Learned estimates of DFT results (not calculations):

crystal; space group; case; theory; result
orthorhombic Sc12Sn2GePt2; Pmmm, no. 47; -; ML-r2SCAN; E_coh with spin-orbit coupling 4.71 eV/atom
tetragonal intermetallic SrMg2CoGa; P4/mmm, no. 123; -; ML-r2SCAN; ρλ product along the best axis 37.4 ×10⁻¹⁶ Ω m²
monoclinic Sc2Ge2O7; P21/c, no. 14; -; ML-r2SCAN + spin-orbit coupling; CB spin splitting 0.0 meV
monoclinic Sb6CP2S3; C2/m, no. 12; -; ML-r2SCAN; electronic DOS g(EF) 0.083 per eV per atom
rhombohedral intermetallic BaCaIrGa; R3m, no. 160; -; ML-r2SCAN+rVV10; single-crystal elastic constant C33 30 GPa
orthorhombic YCr2AsO8; Cmmm, no. 65; -; ML-r2SCAN+U; spin polarisation at the Fermi level 100 %
trigonal Ag5Tm3Ho2Se5S5; P3m1, no. 156; -; ML-r2SCAN; vibrational Helmholtz free energy at 100 K 17.7 meV atom⁻¹
tetragonal bismuth aluminum telluride BiAl2Te4; P4/nnc, no. 126; -; ML-r2SCAN+rVV10 and r2SCAN; infrared intensity sum 2138 km/mol
orthorhombic calcium magnesium oxide CaMgO2; Pna21, no. 33; -; ML-r2SCAN; abs(dh) 11.88 pC/N
monoclinic Mn6ScN2H18Cl2; C2/m, no. 12; -; ML-r2SCAN+rVV10 shifted to the HSE06 gap; direct absorption coefficient at 589 nm 0.1 per μm
orthorhombic molybdenum germanide MoGe; Cmcm, no. 63; -; ML-r2SCAN; characteristic Debye temperature Θ 433 K
LiGaO2; R-3m; at 300 K; ML-r2SCAN; percent of lattice heat conduction due to interband phonon tunneling 4.6
hexagonal intermetallic Y2RhAg2; P-6, no. 174; -; ML-r2SCAN; reflectance at a wavelength of 633 nm 54.4 %
triclinic GaIn7Po7Te; P1, no. 1; at 300 K; ML-r2SCAN+rVV10; anharmonic phonon line width in % of frequency (heat-capacity-weighted average) 2.18
triclinic C26H24In6O8; P-1, no. 2; -; ML-r2SCAN+rVV10 shifted to the HSE06 gap; direct absorption coefficient at 589 nm 0.0 per μm
Cs2AgInBr6; Fm-3m; -; ML-r2SCAN + spin-orbit coupling; VB spin splitting 0.00 meV